Formula  Space group  Case  Theory  Remark  Result
ordered SrTe0.8S0.2  No. 70  -  ML-r2SCAN+rVV10  -  energy separation between the two highest valence bands 0.000 eV
O3TeTi  No. 11  -  ML-DD-r2SCANH with spin-orbit coupling  -  DD-r2SCANH minimum direct gap minus fundamental gap 0.183 eV
CaCd2F9Rb3  No. 164  V_F  ML-r2SCAN with HSE06 band edges  further charges may be stable  charge-state transition level (+/0) under the CBM 1.54 eV
C4LaSr  No. 12  -  ML-r2SCAN meta-GGA  -  reflectivity (633 nm) 31.9 %